compound & symmetry & functional & elastic stiffness constant C$_{13}$ [GPa] \\
\hline
Mn(SiO)$_2$(AsO$_4$)$_2$ & P2$_1$/c & ML-r²SCAN+U & 34 \\
K$_6$Co$_2$O$_5$ & P4$_2$/mnm & ML-r²SCAN+U & 30 \\
Ba$_3$Bi$_2$O$_6$ & I4/mmm & ML-r2SCAN meta-GGA & 41 \\
ZrTa$_2$C & Cm & ML-r2SCAN meta-GGA & 131 \\
BiTeSe$_4$ & P2/m & ML-r²SCAN+rVV10 & 23 \\
Ni$_3$BaF$_9$ & C2/c & ML-r2SCAN meta-GGA & 49 \\
HfZr$_2$Pd$_4$As$_4$ & Pm & ML-r2SCAN meta-GGA & 92 \\
MnV$_3$Pd$_3$Au & R3m & ML-r2SCAN meta-GGA & 100 \\